Approximate values from a learned model for real and hypothetical materials (not simulated directly).

Task: estimate the ML-r2SCAN, of the electrons alone, at long wavelengths result for Y₉Sc₇O₂₄ [#2].
Answer: optical anisotropy Δn 0.026